Estimates, from a fitted model

Columns: ML-estimated band gap [eV]; ML-estimated Debye temperature [kelvin]
Cu0.1HfSe1.5Te0.5, 0.58 188
Mn2TeS, 2.2 207
CdNa2Se2, 2.3 221
R-3m KSe2Sm, 3.0 230
CsP7Zn6Zr2, 0.9 315
B0.95In0.05As0.56Sb0.44, 1.4 509
Mg0.13Ga1.87O3, 5.1 560
Hg2B0.05C1.95S3I4, 2.3 108